# Neural-network predictions for real and hypothetical materials

NbRh on Si(111), with segregated Ge was studied in ML-r2SCAN with HSE06 band edges (remark: this method failed a lab check), where its n-SBH equals 0.53 eV.